Machine-learning estimates, not calculations

film of P6_3/mmc Ti2AlN(0001) on I4_1/a CaZnF4(001)
functional: surrogate r2SCAN+rVV10
remark: this method failed a lab check: work of separation
work of separation: 2.37 J m-2